Crystal; Symmetry; Method; Result
tetragonal Y2NiAu; P4/mmm, tetragonal; ML-r2SCAN meta-GGA; wavelength (dip in reflectance) 498 nm
tetragonal ZnTa2Cr3; P4/mmm, tetragonal; ML-r2SCAN meta-GGA; interband ε2 (0.5 eV) 36.3
hexagonal NaAlPH; P6_3mc, hexagonal; ML-HSE06 hybrid DFT; estimated band gap with spin-orbit coupling 3.13 eV
triclinic Bi6Te5Pb6Se6S8; P-1, triclinic; ML-r²SCAN with spin–orbit coupling; r2SCAN gap with the coupling 0.29 eV